Machine-learning estimates, not calculations

With surrogate HSE06, we obtain for a F–Cl defect pair (F(i)–Cl(O)) in B4 ZnO a complex binding energy (positive means attraction) for Fermi level at the conduction band minimum of 0.76 eV.

Calculations on a Si–Bi defect pair (SiC–BiC) in 4H-SiC with ML-estimated HSE06 yield a complex binding energy (positive means attraction) for Bi(C)¹⁺ + Si(C)¹⁺ -> (Bi(C)–Si(C))²⁺ of 0.16 eV.